# Predictions of a model fitted to DFT for real and hypothetical materials (not calculations)

formula, symmetry, system, method, remark, result
RbNpWO6 (rubidium neptunium tungsten oxide), Imma, -, ML-r2SCAN, -, CBM effective mass 1.58 m0
Tl2ScInI6, R3, -, ML-r2SCAN+rVV10, without LO-TO splitting, highest phonon wavenumber at q = 0 (without LO–TO splitting) 198 cm-1
Zn2MoTeO8, P2, "neutral oxygen vacancy, O-rich chemical potentials", ML-r2SCAN, -, defect formation enthalpy ΔHf 1.94 eV
film of Ge2ON2(110) on AlSb(111)B, -, -, ML-r2SCAN+rVV10 with HSE06 band edges, -, band offset VBM(Ge2ON2) − VBM(AlSb) -2.57 eV
"Al-W-B-P amorphous alloy (29 at.% W, 9 at.% B and 8 at.% P, balance Al)", -, -, ML-r2SCAN, a learned potential made the glass, formation energy 0.02 eV per atom
YZrSi (yttrium zirconium silicide), P4/nmm, (1 1 4) facet, ML-RPBE, -, energy of adsorption of OH (GGA-RPBE) -2.33 eV
PbF2(111) covered by Sn(100), -, -, ML-r2SCAN+rVV10 with HSE06 band edges, -, electron barrier height 2.12 eV
Sr2In2S5 (strontium indium sulfide), P21/c, "(1 1 -1) facet, from the bulk band edges", ML-r2SCAN+rVV10, -, ionization energy 5.47 eV
intermetallic Sc8Ga(1 1 0) surface, I4/mmm, -, ML-r2SCAN, -, vacuum work function 3.50 eV
InxGa1−xAs (x = 0.375)/InP heterostructure grown on In0.125Ga0.875As(001), -, -, ML-HSE06 + spin-orbit coupling, this method failed a lab check, band offset CBM(InP) − CBM(In0.375Ga0.625As) 0.21 eV
SmHP4O12, Pmmn, carriers: electrons, "ML-HSE06 with spin-orbit coupling where it matters, over all directions", -, CBM effective mass 0.55 m0
V2Rh2H3 (vanadium rhodium hydride), Pbam, (0 1 1) facet, ML-r2SCAN, -, vacuum work function 4.34 eV